Estimates, from a fitted model

Columns: ML-estimated static dielectric constant; ML-estimated bulk modulus [gigapascals]; ML-estimated total thermal conductivity [W m⁻¹ K⁻¹]
Ca₃Sc₁₂RuPbO₂₄: 22.4 171 3.28
SrTa₆Zn₃O₁₉ (strontium tantalum zinc oxide): 34.7 177 2.09
Hf₀.₂₅Zr₀.₂₅Ti₀.₀₇₅Sn₀.₂₅Ge₀.₁₇₅O₂: 22.9 198 3.24
SrHf₀.₃₆Ti₀.₆₄O₃ (strontium hafnium titanium oxide): 95 160 4.90
HMn0.96O2Zn0.04: 12.3 95 3.32
EuMoO4 [I41/a]: 12.5 86 3.90
Ba₂MnCd₄Si₄O₁₅: 10.3 102 2.01
Dy2CuO4: 16.5 149 6.5
Sr₂LuNbS₆ (strontium lutetium niobium sulfide) [No. 12]: 28.1 68 1.06
NaCuVO₄ (sodium copper vanadium oxide): 9.9 70 2.54
Rh2NiO4: 10.1 190 7.5
Bi₀.₄₃Y₀.₅₇VO₄ (bismuth yttrium vanadium oxide): 22.8 120 2.38
NdFeS₃ (neodymium iron sulfide): 22.4 79 1.55
SrCu₃Zr₄O₁₂ (strontium copper zirconium oxide): 42.2 186 3.19
GdSc2N3: 41.7 194 8.4
Cs(H₃PO₄)(HSO₄): 5.4 19.5 0.86
SrSn₂H₂O₄: 11.7 26.4 1.64
Sr₀.₉₀₂₄Ba₀.₀₃₇₆Y₀.₀₄TiO₃: 353 166 6.2
CsSbS2O9: 7.2 23.1 2.07
Ca₄NdB₃Mo₃O₁₆: 13.0 127 3.07
Ba₂Eu₀.₉₉Zn₀.₀₁TaCe₀.₀₁₈O₆.₀₃₆: 35.5 132 2.90
Ba₀.₀₁Mg₀.₉₉GeN₂: 9.4 161 20.8
YbTiNbO₆ (ytterbium titanium niobium oxide): 27.2 164 2.93
LiGaC (lithium gallium carbide) [No. 194]: 17.9 95 17.0